Properties predicted by machine learning for possibly hypothetical materials

Q: What does ML-r2SCAN+rVV10 give for a neutral tellurium vacancy in Ca₇Mg₂Sb₂Te₆ (P-3m1, No. 164) (Te-rich)?
A: The formation energy is 4.57 eV.

Task: estimate the ML-DFT-r2SCAN result for a neutral oxygen vacancy in Li₅BeVGeO₈ (P-42m, No. 111) (O-rich).
Answer: formation energy 4.15 eV

Task: estimate the ML-r2SCAN+rVV10 result for a neutral tellurium vacancy in Y₄GeTe₄ (C2/m, No. 12) (Te-rich).
Answer: formation energy 3.58 eV

Q: What does ML-DFT-r2SCAN give for a neutral nitrogen vacancy in CaDy₅Y₂N₈ (I4/mmm, No. 139) (N-rich)?
A: The formation energy is -0.18 eV.

Task: estimate the ML-DFT-r2SCAN result for a neutral tellurium vacancy in Hf₃Sb₃Te₁₀ (Imm2, No. 44) (Te-rich).
Answer: formation energy 1.42 eV

Q: What does ML-DFT-r2SCAN give for a neutral copper vacancy in Ag₂CuO₂ (Immm, No. 71) (Cu-rich)?
A: The formation energy is 1.82 eV.

Task: estimate the ML-r2SCAN+rVV10 result for a neutral Mg vacancy in Mg2TiN2 (P-3m1) (Mg-rich).
Answer: formation energy 1.23 eV

Task: estimate the ML-DFT-r2SCAN result for a neutral magnesium vacancy in Pb₂Mg(BO₃)₂ (C2/c, No. 15) (Mg-rich).
Answer: formation energy 9.05 eV

Q: What does ML-r2SCAN+U give for a neutral O vacancy in FePb2CO6 (I222) (O-rich)?
A: The formation energy is 2.74 eV.

Q: What does ML-DFT-r2SCAN give for a neutral oxygen vacancy in Cu₂NiO₄ (C2/c, No. 15) (O-rich)?
A: The formation energy is 1.44 eV.

Q: What does ML-r2SCAN+U give for a neutral O vacancy in Fe10O11 (P-1) (O-rich)?
A: The formation energy is 3.79 eV.

Task: estimate the ML-DFT-r2SCAN result for a neutral Ni vacancy in SnNi2 (Fd-3m) (Ni-rich).
Answer: formation energy 0.54 eV